# Surrogate-model predictions for materials that may not exist (not first-principles results)

Crystal; Functional; Remark; Separation work [J/m2]
CrB-structured VB(111)–NiAl(110) interface; ML-r2SCAN+rVV10; this method failed a lab check; 3.83